Machine-learning estimates, not calculations

| formula | case | functional | remark | E_C − ε(-2/-3) [eV] |
|---|---|---|---|---|
| β-Si3N4 | Cd_Si substitutional defect and the Ti-on-Si substitution on neighbouring sites | ML-estimated HSE06 | shallow levels aren't counted | 0.89 |